According to ML-DFT-r2SCAN, BaZn(SO4)2 (space group R-3) has a me* of 0.5 m0. At the ML-r²SCAN+rVV10 level, Se3H19NNa2O12P2 (space group P-1) shows a me* of 2.7 m0. According to ML-DFT-r2SCAN, potassium magnesium zinc selenide (K2MgZn4Se6) (space group I-43d) has a me* of 0.19 m0. At the ML-DFT-r2SCAN level, C14H6N6Se (space group P1) shows a me* of 5 m0. According to ML-r²SCAN+U+rVV10, CoGa2Br6Cl2 (space group C2/m) has a me* of 32 m0. At the ML-DFT-r2SCAN level, K9Ca2Gd3B6C2O24 (space group P1) shows a me* of 2.3 m0. At the ML-DFT-r2SCAN level, lanthanum neodymium copper oxide (LaNd3Cu4O12) (space group P63/m) shows a me* of 2.8 m0. At the ML-DFT-r2SCAN level, La5CoH6C6N12 (space group P63/mmc) shows a me* of 3 m0. According to ML-r²SCAN+rVV10, RbPuP2S7 (space group P21/c) has a me* of 28 m0. According to ML-r²SCAN+rVV10, SrCaH2Cl2O2 (space group P3m1) has a me* of 0.4 m0. At the ML-r²SCAN+rVV10 level, C14H8Cl5O3NS (space group P-1) shows a me* of 8 m0. At the ML-r²SCAN+rVV10 level, KBaAsS4 (space group P21/m) shows a me* of 0.8 m0. At the ML-r²SCAN+rVV10 level, francium lithium americium iodide (Fr2LiAmI6) (space group Fm-3m) shows a me* of 3 m0. At the ML-DFT-r2SCAN level, barium lanthanum ruthenium oxide (Ba2LaRuO6) (space group P21/c) shows a me* of 0.9 m0. At the ML-DFT-r2SCAN level, NaLa(SO4)2·Ag2O (space group P3121) shows a me* of 0.6 m0. According to ML-DFT-r2SCAN, lithium lead gallium oxide (Li3PbGa3O8) (space group Pmmn) has a me* of 0.4 m0. According to ML-r²SCAN+rVV10, CuSi4N2H4Cl2 (space group C2/m) has a me* of 1.0 m0. At the ML-r²SCAN+rVV10 level, Rb2SrCd2S4 (space group C2/m) shows a me* of 0.3 m0. According to ML-DFT-r2SCAN, thallium calcium tin chloride (Tl3Ca2SnCl9) (space group P-3m1) has a me* of 0.7 m0. According to ML-r²SCAN+rVV10, magnesium bismuth indium sulfide (Mg2BiInS5) (space group Cmc21) has a me* of 0.5 m0. At the ML-r²SCAN+U level, LuTiSiO5 (space group C2/c) shows a me* of 3 m0. According to ML-r²SCAN+rVV10, MgCdTe2 (space group Pna21) has a me* of 0.17 m0. At the ML-DFT-r2SCAN level, magnesium vanadium oxide (Mg2VO4) (space group Imma) shows a me* of 6 m0. At the ML-DFT-r2SCAN level, GaSb3O6 (space group P-1) shows a me* of 1.1 m0.